Surrogate-model predictions

- cubic LaNi2(100) deposited on orthorhombic HfSi(110): ML-estimated r²SCAN+rVV10 work of separation 3 J/m2